Estimated by a model fitted to DFT

formula; symmetry; system; method; remark; result
MgO; Fm-3m; N interstitial, q = +3, rock-salt; ML-estimated HSE06; -; migration enthalpy 1.37 eV
orthorhombic Si2N2O; -; 1NN complex of a single N interstitial with Li substituting for Si; surrogate HSE06; -; neutral binding energy 3.22 eV
wurtzite GaN; -; Mg on Ga's site next to Na on Ga's site; estimated HSE06; -; E_B (neutral) 0.82 eV
ZB InP; -; single C atom replacing P paired with the In interstitial at nearest-neighbour distance; ML-estimated HSE06; -; energy released by the reaction C_P(-1) + In_i(+3) → C_P–In_i(+2) 1.29 eV
C; Fd-3m; interstitial H atom next to one B atom in place of a host C atom; estimated HSE06; -; fixed-charge binding energy (q = -2) -1.33 eV
3C-SiC; -; Lu_C substitutional defect immediately neighbouring S on the C sublattice; estimated HSE06; shallow levels aren't counted; E(+2/+1) − E_VBM 1.15 eV
InGaZnO4; P2/m; nearest-neighbor pair of a vacant Zn site and a Fe_Ga substitution, an ordered alloy; ML-HSE06; -; complex binding energy with E_F at the valence band's top -0.14 eV
o-HfO2; Pca21; Sc on Hf's site next to interstitial Li; estimated HSE06; shallow levels aren't counted; ε(+1/0) − E_V 0.51 eV
Ge; -; Hf substituting Ge and migrating via a Ge vacancy in the 0 charge state, diamond-cubic; estimated r2SCAN; -; diffusion barrier 1.72 eV
Hf0.5Zr0.5O2 in hafnia's polar orthorhombic form, with Hf and Zr in alternate (001) planes; -; Ga_Hf-Mn_Hf complex; ML-estimated HSE06; shallow levels aren't counted; (+3/+2) level measured from the valence band maximum 0.3 eV
bulk 2H-MoS2; -; Re_Mo substitution paired with a Ta atom occupying a Mo site; ML-predicted HSE06; shallow levels aren't counted; transition level above valence band (0/-1) 1.42 eV
monoclinic ZrO2; -; Ni on Zr's site next to P on O's site; ML-estimated HSE06; shallow levels aren't counted; charge transition level (-1/-3) below the conduction band minimum 1.92 eV